Estimated by a model fitted to DFT

[ML-r²SCAN+rVV10] cubic La(111) on LaSb(100): work of separation per unit area = 1.49 J m⁻²
[ML-r²SCAN+rVV10] CoAl(110)/rutile-structured SiO2(110) stack (remark: this method failed a lab check: a work of adhesion's change between two substrates): interface separation energy = 1.13 J m⁻²
[ML-r²SCAN+rVV10] RuAl(110)/Ni2B(112) stack (remark: this method has passed no lab check, and failed one on pairs that react): interface separation energy = 4.37 J m⁻²
[ML-r²SCAN+rVV10] TaAs2(20-1) on HoMg(100): work of separation per unit area = 3.11 J m⁻²
[ML-r²SCAN+rVV10] CaSb2O6(10-12) on AlGaN2(100) [wurtzite (11-20)]: work of separation per unit area = 2.31 J m⁻²
[ML-r²SCAN+rVV10] HgCdTe2(001) [zincblende (100)] on NaInSe2(10-14): work of separation per unit area = 0.3 J m⁻²
[ML-r²SCAN+rVV10] Al(111) on IrGe(011): work of separation per unit area = 2.55 J m⁻²
[ML-r²SCAN+rVV10] LaMg(100) on Ti2C(100): work of separation per unit area = 1.87 J m⁻²